Cs5Au19 (I4/m) | ML-DFT-r2SCAN | permittivity at 633 nm (ε1): -1
Y-Au-Zn compound YAu11Zn (C2/m, #12) | ML-DFT-r2SCAN | permittivity at 633 nm (ε1): -12
Sn-Ir-Au compound SnIrAu3 (Cmcm, #63) | ML-DFT-r2SCAN | permittivity at 633 nm (ε1): -2
Mo-Ni-Cu compound MoNi6Cu (Pmm2, #25) | ML-DFT-r2SCAN | permittivity at 633 nm (ε1): -10